Estimated by a model fitted to DFT

ML-estimated r2SCAN+rVV10 gives I4/mmm In(101) on F-43m BN(111)B (remark: this method failed a lab check: work of separation) an ideal work of separation of 1.21 J/m2. ML-estimated r2SCAN+rVV10 gives InSe(0001) (P-6m2) covered by Ca2GeO4(100) (Pnma) an ideal work of separation of 0.33 J/m2. ML-estimated r2SCAN+rVV10 gives Fd-3m Pd13Te3(111) on Fm-3m Ag(111) an ideal work of separation of 2.41 J/m2. ML-estimated r2SCAN+rVV10 predicts that FeAs2(101) (Pnnm) covered by InGaP2(100) (P-4m2) [zincblende (110)] has an ideal work of separation of 1.36 J/m2. ML-estimated r2SCAN+rVV10 predicts that P6/mmm LaZn5(10-10) on P6/mmm ThNi2(0001) has an ideal work of separation of 3.59 J/m2. ML-estimated r2SCAN+rVV10 predicts that TlBiS2(10-14) (R-3m) covered by As(0001) (R-3m) (remark: this method failed a lab check: work of separation) has an ideal work of separation of 0.35 J/m2. ML-estimated r2SCAN+rVV10 predicts that PdCoO2(0001) (R-3m) covered by Bi2Ru2O7(111) (Fd-3m) has an ideal work of separation of 3.06 J/m2. ML-estimated r2SCAN+rVV10 gives BaAgP(0001) (P6_3/mmc) covered by YRh2(111) (Fd-3m) (remark: this method failed a lab check: work of separation) an ideal work of separation of 1.49 J/m2. ML-estimated r2SCAN+rVV10 predicts that Cmcm LaRh(010) on Aem2 Bi2TeO5(100) (remark: this method failed a lab check: work of separation) has an ideal work of separation of 1.02 J/m2. ML-estimated r2SCAN+rVV10 gives BaAg2(011) (Imma) covered by NbIr(101) (P4/mmm) an ideal work of separation of 2.02 J/m2. ML-estimated r2SCAN+rVV10 gives YPd3(110) (Pm-3m) covered by TiB2(10-11) (P6/mmm) an ideal work of separation of 3.51 J/m2. ML-estimated r2SCAN+rVV10 predicts that BaSiN2(010) (Cmce) covered by TiAl3(112) (I4/mmm) (remark: this method failed a lab check: work of separation) has an ideal work of separation of 0.51 J/m2. ML-estimated r2SCAN+rVV10 gives PbS(100) (Fm-3m) covered by Ag2GeS3(100) (Cmc2_1) an ideal work of separation of 0.38 J/m2. ML-estimated r2SCAN+rVV10 gives BiOF(001) (P4/nmm) covered by Bi2Ru2O7(111) (Fd-3m) (remark: this method failed a lab check: work of separation) an ideal work of separation of 0.74 J/m2. ML-estimated r2SCAN+rVV10 gives MoB2(10-14) (R-3m) covered by TaRu(111) (P4/mmm) an ideal work of separation of 4.24 J/m2. ML-estimated r2SCAN+rVV10 predicts that AlO2H(100) (Pnma) covered by V2AlC(0001) (P6_3/mmc) (remark: this method failed a lab check: work of separation) has an ideal work of separation of 0.94 J/m2.